# ML estimates for materials that may not exist (not first-principles results)

thorium disulfide (001) (Pnma) contacted by copper (111) (Fm-3m) by ML-r²SCAN+rVV10 with HSE06 band edges (remark: this method failed a lab check) → n-type Schottky barrier height 0.1 eV